A fitted model's guesses for known or invented materials (not first-principles results):

1. AlBa₂CY [P4/mmm]: ML-DFT-r2SCAN universal anisotropic index 0.64